Approximate values from a learned model for real and hypothetical materials.

Formula & Space group & Case & Functional & Remark & Result \\
\hline
Na2MgSc2Te5 & C2/m & interstitial H & an ML model of the study of a defect (r²SCAN+rVV10, against HSE06's band edges) & further charges may be stable & ΔE$_f$ of the defect at midgap under optimal growth conditions for its formation 1.81 eV \\
rhombohedral Y$_9$Gd$_4$La$_3$Te$_{24}$ & #166 & - & ML-r2SCAN & - & valence-band hole effective mass 0.64 m_0 \\
BaS & Fm-3m & (110) surface, from the bulk band edges & ML-r2SCAN & - & ionization potential 4.55 eV \\
monoclinic OsGdO$_4$ & #14 & - & ML-HSE06 & - & predicted E$_{gap}$ 2.05 eV \\
monoclinic Nb$_3$CuO$_8$ & #14 & iron substitutional on niobium (Fe$_\text{Nb}$) & ML-HSE06 & further charges may be stable & donor level (1+/0) above E$_v$ 0.01 eV \\
Al4V6O21 & P-62c & neutral O vacancy, O-rich & ML-r2SCAN & - & defect formation energy 3.58 eV \\
amorphous Ag–Ge–Te–Se (8 at.% Ag, 10 at.% Ge, 73 at.% Te and 9 at.% Se) & - & - & ML-r²SCAN+rVV10 & a learned potential made the glass & density 5.85 g/cm^3 \\
orthorhombic Ni$_7$Cd$_4$HfLiP$_5$ & #26 & - & ML-r2SCAN & - & B$_0$ 131 GPa \\
Pd6NiIn & Fm-3m & (110) surface & ML-r2SCAN & - & electron work function 4.58 eV \\
CsLaSiSe4 & P21 & - & ML-r²SCAN and r²SCAN+rVV10 & - & static relative permittivity 9.6 \\
orthorhombic ZnHg$_2$Cu$_3$ & #63 & - & ML-r²SCAN+rVV10 & - & formation energy 0.07 eV atom⁻¹ \\
Y2GaP & Im-3m & (411) surface & ML-r2SCAN & - & electron work function 3.34 eV \\
rhombohedral calcium magnesium oxide (CaMgO$_2$) & #166 & - & ML-r2SCAN & - & isotopically pure average lattice thermal conductivity at 300 K (r2SCAN, BTE) 14.2 W/m·K \\
tetragonal HfBa$_2$Ge$_3$O$_{10}$ & #99 & hafnium vacancy (V$_\text{Hf}$), in the growth that favours it most & ML-r²SCAN with HSE06 band edges & further charges may be stable & formation energy with the Fermi level at midgap 5.72 eV \\
tetragonal lanthanum copper oxyselenide (LaCuOSe) & #129 & carbon substitutional on oxygen (C$_\text{O}$) & ML-HSE06 & further charges may be stable & acceptor level (0/1−) above E$_v$ 0.84 eV \\
monoclinic aluminum antimonide (AlSb) & #8 & temperature: 300 & ML-r²SCAN+rVV10 & - & isotopically pure average lattice thermal conductivity at 300 K (r2SCAN, BTE) 34 W/m·K \\